ML estimates (not simulated directly).

[ML-r²SCAN+rVV10 with HSE06 band edges] Nb₂ZnGeTe₂S₂ (space group C2, #5), Vac_Nb (remark: further charges may be stable): acceptor level (0/−) above Ev = 0.34 eV